Machine-learning estimates, not calculations

According to ML-r2SCAN+rVV10, YGe(010)/MgBr₂(0001) (remark: this method failed a lab check: work of separation) has a work of separation W_sep of 0.38 J/m2.
At the ML-r2SCAN+rVV10 level, TaB(010)/ZrRu(110) shows a work of separation W_sep of 5.03 J/m2.
According to ML-r2SCAN+rVV10, TiTc(100)/K₂HgO₂(001) (remark: this method failed a lab check: work of separation) has a work of separation W_sep of 0.73 J/m2.
According to ML-r2SCAN+rVV10, Ti₂C(100)/cubic CdSe(100) (remark: this method failed a lab check: work of separation) has a work of separation W_sep of 2.41 J/m2.
At the ML-r2SCAN+rVV10 level, YRh₂(111)/PdCu₃(111) shows a work of separation W_sep of 3.35 J/m2.
According to ML-r2SCAN+rVV10, SiTe₂(0001)/BAs(110) (remark: this method failed a lab check: work of separation) has a work of separation W_sep of 0.49 J/m2.
At the ML-r2SCAN+rVV10 level, YRh₂(100)/Re(0001) shows a work of separation W_sep of 3.89 J/m2.
At the ML-r2SCAN+rVV10 level, cubic C(100)/LiZnN(110) shows a work of separation W_sep of 2.54 J/m2.
According to ML-r2SCAN+rVV10, Fm-3m Au(100) on P-4m2 AlInAs2(112) [zincblende (110)] (remark: this method failed a lab check: work of separation) has a work of separation W_sep of 1.46 J/m2.
At the ML-r2SCAN+rVV10 level, P6/mmm LaGa2(10-11) on P-6m2 MoP(10-10) shows a work of separation W_sep of 2.21 J/m2.
At the ML-r2SCAN+rVV10 level, K(110)/ZrB₁₂(100) shows a work of separation W_sep of 1.28 J/m2.
According to ML-r2SCAN+rVV10, Pm-3m YMg(100) on Fm-3m ThGe(100) has a work of separation W_sep of 1.98 J/m2.
According to ML-r2SCAN+rVV10, Cu₃Au(100)/YZn(110) has a work of separation W_sep of 3.05 J/m2.
According to ML-r2SCAN+rVV10, LaTe(100)/Au(111) has a work of separation W_sep of 1.82 J/m2.
According to ML-r2SCAN+rVV10, Fm-3m Al(100) on I41/amd ThCl4(101) (remark: this method failed a lab check: work of separation) has a work of separation W_sep of 0.21 J/m2.
At the ML-r2SCAN+rVV10 level, Fm-3m Pd(100) on P43212 Cu2S(101) (remark: this method failed a lab check: work of separation) shows a work of separation W_sep of 2.35 J/m2.